# Predictions of a model fitted to DFT (not calculations)

| compound | space group | method | average LO phonon energy [meV] |
|---|---|---|---|
| AgYGeO4 | R3m, No. 160 | ML-DFT-r2SCAN | 55.1 |